Machine-learning estimates, not calculations

Ru5Si3(100) on a t-ZrO2(101) substrate
functional: surrogate r²SCAN+rVV10
remark: this method failed a lab check: work of separation
ideal work of separation (W_sep): 1.66 J m⁻²

ZrIr3(100) on a BaHBr(001) substrate
functional: surrogate r²SCAN+rVV10
remark: this method failed a lab check: work of separation
ideal work of separation (W_sep): 1 J m⁻²

CoSn(20-21) on a β-Co(100) substrate
functional: surrogate r²SCAN+rVV10
ideal work of separation (W_sep): 3.35 J m⁻²

Mg(0001)/Bi2O3(010) interface
functional: surrogate r²SCAN+rVV10
remark: this method failed a lab check: a work of adhesion's change between two substrates
separation work: 0.68 J m⁻²

SrTiO3(110) on a Rb2Se(111) substrate
functional: surrogate r²SCAN+rVV10
ideal work of separation (W_sep): 0.29 J m⁻²

Rh(111)/NaTaO3(001) interface
functional: surrogate r²SCAN+rVV10
remark: this method failed a lab check: a work of adhesion's change between two substrates
separation work: 1.11 J m⁻²

Tm(0001) on a LaS(100) substrate
functional: surrogate r²SCAN+rVV10
ideal work of separation (W_sep): 1.6 J m⁻²

ScGe2(010) on a PrN(100) substrate
functional: surrogate r²SCAN+rVV10
remark: this method failed a lab check: work of separation
ideal work of separation (W_sep): 2.25 J m⁻²

Y3Ge5(010) on a BaAu2P4(001) substrate
functional: surrogate r²SCAN+rVV10
remark: this method failed a lab check: work of separation
ideal work of separation (W_sep): 1.59 J m⁻²

Ba3MgNb2O9(10-12) on a SrCN2(11-20) substrate
functional: surrogate r²SCAN+rVV10
ideal work of separation (W_sep): 1.28 J m⁻²

Pm-3m NdZn(110) on Pnma K2SO4(100)
functional: surrogate r²SCAN+rVV10
remark: this method failed a lab check: work of separation
ideal work of separation (W_sep): 0.55 J m⁻²

hexagonal NbN(10-10) on a FePt(100) substrate
functional: surrogate r²SCAN+rVV10
ideal work of separation (W_sep): 2.89 J m⁻²

Pd3Sn(111) on a CoAl(100) substrate
functional: surrogate r²SCAN+rVV10
ideal work of separation (W_sep): 3.89 J m⁻²

CoGa3(001) on a LaTe(100) substrate
functional: surrogate r²SCAN+rVV10
ideal work of separation (W_sep): 1.79 J m⁻²

ScPt3(100) on a BaMoO4(001) substrate
functional: surrogate r²SCAN+rVV10
remark: this method failed a lab check: work of separation
ideal work of separation (W_sep): 1.38 J m⁻²

Bi(0001) on a RuO2(100) substrate
functional: surrogate r²SCAN+rVV10
ideal work of separation (W_sep): 0.63 J m⁻²